Estimated by a model fitted to DFT

## TiSe(10-10) [P63/mmc] on top of MgMoO4(110) [C2/m]
estimated r²SCAN+rVV10 results
remark: this method failed a lab check: work of separation
work of separation: 0.22 J m⁻²

## I4/mcm W5Si3(110) on P21/m Nb2Se3(10-1)
estimated r²SCAN+rVV10 results
work of separation: 1.54 J m⁻²

## Y2O3(110) [Ia-3] on top of In2O3(110) [Ia-3]
estimated r²SCAN+rVV10 results
work of separation: 2.79 J m⁻²

## Pd(111) [Fm-3m] on top of TiO2(101) [I41/amd]
estimated r²SCAN+rVV10 results
remark: this method failed a lab check: work of separation
work of separation: 1.01 J m⁻²

## P42/mnm RuO2(110) on Fm-3m Ir(100)
estimated r²SCAN+rVV10 results
work of separation: 2.63 J m⁻²

## film of Sc(0001) on YVO4(100) (zircon type)
estimated r²SCAN+rVV10 results
remark: this method failed a lab check: a work of adhesion's change between two substrates
work of separation: 2.99 J m⁻²

## In(001) [I4/mmm] on top of Nb2Se3(10-1) [P21/m]
estimated r²SCAN+rVV10 results
work of separation: 0.69 J m⁻²

## Pbcm TlF(100) on I-42m NiSi3P4(100)
estimated r²SCAN+rVV10 results
work of separation: 0.27 J m⁻²

## Ni(001) on RuB2(110) (ruthenium diboride structure)
estimated r²SCAN+rVV10 results
remark: this method has passed no lab check, and failed one on pairs that react
work of separation: 4.52 J m⁻²

## NbAs(101) [I41md] on top of Nb3B4(001) [Immm]
estimated r²SCAN+rVV10 results
work of separation: 3.57 J m⁻²

## P6/mmm LaCu2(10-11) on P213 ZrOS(110)
estimated r²SCAN+rVV10 results
remark: this method failed a lab check: work of separation
work of separation: 1.52 J m⁻²

## HoTl(110) [Pm-3m] on top of Pd(110) [Fm-3m]
estimated r²SCAN+rVV10 results
work of separation: 4.08 J m⁻²

## P3112 V6C5(0001) on P-3m1 CaI2(0001)
estimated r²SCAN+rVV10 results
remark: this method failed a lab check: work of separation
work of separation: 0.26 J m⁻²

## HfIr3(110) [Pm-3m] on top of Nb2GaC(0001) [P63/mmc]
estimated r²SCAN+rVV10 results
work of separation: 6.28 J m⁻²

## NbIr(110) [P4/mmm] on top of TiB2(10-12) [P6/mmm]
estimated r²SCAN+rVV10 results
work of separation: 4.77 J m⁻²

## AuZn(110) [Pm-3m] on top of MgSc2S4(110) [Fd-3m]
estimated r²SCAN+rVV10 results
remark: this method failed a lab check: work of separation
work of separation: 0.9 J m⁻²

## Pt3Ge2(101) [Pnma] on top of Sc5Ge3(0001) [P63/mcm]
estimated r²SCAN+rVV10 results
work of separation: 3.42 J m⁻²

## PrB6(111) [Pm-3m] on top of PtTe(0001) [R-3m]
estimated r²SCAN+rVV10 results
work of separation: 0.67 J m⁻²

## film of Co(0001) on SrF2(111) (fluorite type)
estimated r²SCAN+rVV10 results
remark: this method failed a lab check: a work of adhesion's change between two substrates
work of separation: 0.47 J m⁻²

## Fe2B(101) [I4/mcm] on top of CaF2(111) [Fm-3m]
estimated r²SCAN+rVV10 results
remark: this method failed a lab check: work of separation
work of separation: 0.73 J m⁻²

## Au(110) [Fm-3m] on top of ThSiO4(110) [I41/amd]
estimated r²SCAN+rVV10 results
remark: this method failed a lab check: work of separation
work of separation: 0.75 J m⁻²

## LiPb(01-12) [R-3m] on top of GeAsSe(001) [Pnna]
estimated r²SCAN+rVV10 results
remark: this method failed a lab check: work of separation
work of separation: 0.42 J m⁻²

## Ti(0001) on LaPO4(010) (monazite structure)
estimated r²SCAN+rVV10 results
remark: this method failed a lab check: a work of adhesion's change between two substrates
work of separation: 1.23 J m⁻²

## Ti(10-11) [P63/mmc] on top of TmTl(100) [Pm-3m]
estimated r²SCAN+rVV10 results
work of separation: 3.1 J m⁻²

## W(110) [Pm-3n] on top of ZrRh3(110) [Pm-3m]
estimated r²SCAN+rVV10 results
work of separation: 5.63 J m⁻²

## Nb3Au(111) [Pm-3n] on top of HfO2(101) [P42/nmc]
estimated r²SCAN+rVV10 results
remark: this method failed a lab check: work of separation
work of separation: 2.2 J m⁻²

## Ta2C(01-11) [P-3m1] on top of Be(0001) [P63/mmc]
estimated r²SCAN+rVV10 results
work of separation: 3.38 J m⁻²

## KNdTe2(10-11) [R-3m] on top of MgS(100) [Fm-3m]
estimated r²SCAN+rVV10 results
work of separation: 0.24 J m⁻²

## film of Ir(111) on Mo2N(100) (anti-anatase type)
estimated r²SCAN+rVV10 results
remark: this method has passed no lab check, and failed one on pairs that react
work of separation: 4.23 J m⁻²

## HoMg(100) [Pm-3m] on top of InAs(100) [F-43m]
estimated r²SCAN+rVV10 results
remark: this method failed a lab check: work of separation
work of separation: 2.79 J m⁻²

## C2/m BiSe2(100) on R-3m NaInSe2(10-14)
estimated r²SCAN+rVV10 results
work of separation: 0.51 J m⁻²

## P-6m2 NbN(10-10) on P63/mmc Ti2GaC(0001)
estimated r²SCAN+rVV10 results
work of separation: 4.6 J m⁻²